Regarding SrSc₃AlO₇, its ML-estimated zero-frequency dielectric constant is 15.9.

Regarding GeP₂S₆, its ML-estimated high-frequency dielectric constant is 4.67.